# Properties predicted by machine learning for known or invented materials

When monoclinic Mn5Ge3 [#15] is calculated with ML-r2SCAN, the DFT+SOC formation energy is -0.1 eV per atom.